Approximate values from a learned model for real and hypothetical materials (not calculations).

KTl2InCl4 (P2/m) was studied in ML-r2SCAN+rVV10 shifted to the HSE06 gap, where its onset of direct absorption at 1 per μm equals 2.62 eV.
Within ML-r2SCAN shifted to the HSE06 gap, LiLa5V2O13 (C2/m) is found to have an onset of direct absorption at 1 per μm of 4.58 eV.